Neural-network predictions for real and hypothetical materials (not first-principles results).

ML-r2SCAN+rVV10 gives PbBi2S4(001)/strontium titanate (110), lattice match 2 (remark: this method failed a lab check) a W_sep of 0.74 J/m².